ZnGeAs2(110) [I-42d]/InGaO3(10-12) [P63/mmc] interface by ML-r2SCAN+rVV10 with HSE06 band edges -> valence band discontinuity ΔE_v (positive if higher in ZnGeAs2) 3.28 eV
MgS1−xSex (x = 0.8125)/HgxCd1−xSe (x = 0.6875) heterojunction (substrate: InP(001)) by ML-HSE06 with spin–orbit coupling (remark: this method failed a lab check) -> conduction band discontinuity ΔE_c (positive if higher in Hg0.6875Cd0.3125Se) -1.58 eV
monoclinic BaAlNbO5 (space group C2/c, monoclinic) by ML-HSE06 -> ion-clamped dielectric constant 3.83
tetragonal Sm2Ti2O5S2 (space group I4/mmm, tetragonal), missing Sm atom, in the growth regime where the defect forms most readily by ML-r2SCAN with HSE06 band edges (remark: further charges may be stable) -> formation energy (E_F = E_g/2) 2.38 eV
VTc(111) [Pm-3m]/GaN(0001)B [P63mc], lattice match 3 by ML-r2SCAN+rVV10 with HSE06 band edges (remark: this method failed a lab check) -> n-type SBH 0.77 eV
bilayer LuCl(OF)2 (group 62) by ML-r2SCAN+rVV10 (remark: this method failed a lab check) -> ideal work of separation 0.463 J/m2
monoclinic GaAl7N8 (space group Cm, monoclinic) by ML-HSE06 with spin-orbit coupling where it matters, over all directions -> electron effective mass m* 0.31 mₑ
tetragonal MgScRhAg (space group P4mm, tetragonal) by ML-r2SCAN -> formation energy from the elements -0.56 eV per atom
amorphous Al79Zn13Co8 oxide by ML-r2SCAN+rVV10 (remark: a learned potential made the glass) -> formation energy E_f -2.97 eV per atom
monoclinic Ti2SeS6 (space group C2/m, monoclinic) by ML-r2SCAN+rVV10 -> modulus of elasticity in shear 22.0 GPa
GaAs1−xPx (x = 0.875)/AlAs1−xPx (x = 0.25) heterojunction (substrate: Al0.5Ga0.5P(001)) by ML-HSE06 with spin–orbit coupling (remark: this method failed a lab check) -> conduction band discontinuity ΔE_c (positive if higher in AlAs0.75P0.25) -0.55 eV
Ga3Te2S2 (space group C2/m) by ML-r2SCAN -> plasma energy ħω_p 3.32 eV
orthorhombic YNiAu4 (space group Cmcm, orthorhombic) by ML-r2SCAN -> predicted electronic band gap 0.00 eV
monoclinic Mg2MnBr6 (space group C2/m, monoclinic) by ML-r2SCAN+U+rVV10 -> valence-band hole effective mass 2.26 mₑ
glassy B0.46Si0.33Sr0.21O1.56 by ML-r2SCAN+rVV10 (remark: a learned potential made the glass) -> tensile modulus 49.4 GPa
glassy Ge12Se88 by ML-r2SCAN+D3 (remark: a learned potential made the glass) -> energy of formation -0.01 eV per atom